Surrogate-model predictions

Q: What does estimated HSE06 give for the C_Hf substitutional defect as a nearest neighbour of F substituting for O in ferroelectric orthorhombic HfO2?
A: The neutral binding energy is 2.2 eV.